Machine-learning estimates, not calculations

| formula | symmetry | system | functional | result |
|---|---|---|---|---|
| ZrO2 | P21/c | +3 state of diffusing W interstitials, monoclinic | surrogate r2SCAN | migration enthalpy 2.62 eV |
| cuprite Cu2O | - | N on interstitial sites [-1] | surrogate r2SCAN | migration barrier 0.8 eV |
| wurtzite ZnO | - | Sn substituting Zn and migrating via a Zn vacancy [-2] | ML-predicted r2SCAN | long-range migration barrier 1.34 eV |
| zinc-blende CdTe | - | +4 state of mobile interstitial Mo | ML-estimated r2SCAN | migration enthalpy 1.35 eV |
| ZnSe | - | F_Se with a neighbouring V_Se with charge +3, zinc-blende | surrogate r2SCAN | hopping barrier for long-range diffusion 1.52 eV |
| Y2O3 | Ia-3 | W migration by the interstitial mechanism, bixbyite, charge +4 | surrogate HSE06 | activation energy for migration 2.12 eV |
| LiTaO3 | R3c | Si atom at an interstitial site with charge +2, rhombohedral | ML-r2SCAN | activation energy for migration 1.44 eV |
| Si | - | 0 state of Zn_Si–V_Si pair, diamond-cubic | surrogate HSE06 | hopping barrier for long-range diffusion 1.51 eV |
| YOF | - | interstitially diffusing Bi in charge state -1, rhombohedral | ML-estimated HSE06 | migration barrier 1.33 eV |
| 4H-SiC | - | Si-site Fe with an adjacent Si vacancy [0] | surrogate r2SCAN | migration energy 4.71 eV |
| HfSiO4 | I41/amd | P migration by the vacancy mechanism, zircon-type, on O's site, paired with a vacancy of O, charge 0 | estimated HSE06 | migration barrier 3.32 eV |
| HfO2 | P21/c | W in interstitial configuration, q = +1, monoclinic | surrogate HSE06 | migration barrier 3.06 eV |
| BN | - | K interstitial in charge state +1, hexagonal | ML-HSE06 | long-range migration barrier 0.29 eV |
| rock-salt MgO | - | Br in interstitial configuration [+3] | estimated HSE06 | hopping barrier for long-range diffusion 2.18 eV |
| Y3Al5O12 | Ia-3d | interstitial C diffusion, garnet, charge 0 | ML-predicted r2SCAN | energy barrier for diffusion (excluding formation) 1.43 eV |
| GaN | P63mc | Mn migration by the vacancy mechanism, wurtzite, on Ga's site, paired with a vacancy of Ga, charge -3 | ML-predicted HSE06 | activation energy for migration 2.17 eV |
| GeO2 | - | P on interstitial sites [+1], α-quartz | ML-r2SCAN | migration barrier 1.37 eV |
| SiGe | - | interstitial Zr, q = +4, ordered zinc-blende | surrogate r2SCAN | migration energy 1.73 eV |
| Co | P63/mmc | P migration by the vacancy mechanism, hcp, on Co's site, paired with a vacancy of Co | surrogate r2SCAN | energy barrier for diffusion (excluding formation) 0.86 eV |
| YF3 | Pnma | Se_F-V_F pair in the -2 charge state, orthorhombic | ML-predicted HSE06 | hopping barrier for long-range diffusion 2.5 eV |
| fluorite CaF2 | - | Ta on Ca moving with a neighbouring V_Ca with charge -2 | ML-estimated HSE06 | long-range migration barrier 2.44 eV |
| LaAlO3 | R-3c | Ta migration by the interstitial mechanism, rhombohedral, charge +5 | ML-r2SCAN | migration barrier 3.57 eV |
| BAs | F-43m | -1 state of Na on the B site paired with a B vacancy, zinc-blende | ML-predicted r2SCAN | rate-limiting migration barrier 3.55 eV |
| In2O3 | Ia-3 | selenium hopping via vacancies, bixbyite, on O's site, paired with a vacancy of O, charge 0 | surrogate r2SCAN | migration barrier 2.73 eV |
| SiO2 | - | interstitial Ga atoms in the +3 charge state, α-quartz | ML-estimated HSE06 | kinetic barrier to long-range diffusion 0.22 eV |
| C | Fd-3m | Hf on interstitial sites in the +2 charge state, diamond-cubic | ML-r2SCAN | hopping barrier for long-range diffusion 2.85 eV |
| ZnTe | - | interstitial Sn in charge state +2, zinc-blende | estimated r2SCAN | migration barrier 1.04 eV |
| GaP | F-43m | S atom at an interstitial site, q = -2, zinc-blende | ML-predicted HSE06 | diffusion barrier 1.22 eV |
| Sc2O3 | - | interstitial Ge atom in charge state 0, bixbyite | estimated HSE06 | activation energy for migration 1.03 eV |
| WS2 | P63/mmc | 0 state of interstitially diffusing Ta, bulk 2H | ML-estimated r2SCAN | migration barrier 1.59 eV |
| GaSb | F-43m | Sr migration by the vacancy mechanism, zinc-blende, on Ga's site, paired with a vacancy of Ga, charge -4 | ML-r2SCAN | migration enthalpy 2.29 eV |
| SnO2 | P42/mnm | Br(i), q = +1, rutile | ML-HSE06 | energy barrier for diffusion (excluding formation) 0.53 eV |